Q: What does ML-r²SCAN with HSE06 band edges give for a TiRu/CdZnTe₂(001) Schottky junction (remark: this method failed a lab check)?
A: The electron injection barrier is 0.81 eV.

Q: What does ML-r²SCAN+rVV10 give for BL ZrTeSe (remark: this method failed a lab check)?
A: The interfacial work of separation is 0.295 J/m^2.